# Approximate values from a learned model for known or invented materials (not first-principles results)

Within ML-r2SCAN, ScMn₆Sb₇ (Cm) is found to have a density of 6.59 g/cm^3. Mg₂MnWN₄ (Pmn2₁) was studied in ML-r2SCAN, where its density equals 5.65 g/cm^3. Within ML-r2SCAN, Cr2Ag3Sb4S12 (R3m) is found to have a density of 4.62 g/cm^3. Within ML-r2SCAN, La2Au4InGa3 (P-4m2) is found to have a density of 10.8 g/cm^3. Within ML-r2SCAN, CoRh9Pd2 (P4/mmm) is found to have a density of 12.1 g/cm^3. AlAg₃Sb₂C₁₂N₁₂ (P2₁) was studied in ML-r2SCAN, where its density equals 2.65 g/cm^3. HfZn₄N₄ (P3̄m1) was studied in ML-r2SCAN, where its density equals 7.88 g/cm^3. Ba9Ti3Tl14S28O8 (P-1) was studied in ML-r2SCANh, where its density equals 5.45 g/cm^3. Within ML-PBEsol, Ba2Ga3Si (Fmmm) is found to have a density of 5.30 g/cm^3. Within ML-r2SCAN, Mg₂Ni₂Al (C2/c) is found to have a density of 4.25 g/cm^3. Ag4Ge4SbTe6As (P-3m1) was studied in ML-r2SCAN+rVV10, where its density equals 7.10 g/cm^3. Within ML-r2SCAN+rVV10, GaAsCa₂ (I4̄2d) is found to have a density of 3.63 g/cm^3.